# Estimates from a network trained on simulations for real and hypothetical materials (not simulated directly)

PtAu2Mg5 in P4/mmm, (112) surface by ML-r2SCAN => work function φ 3.94 eV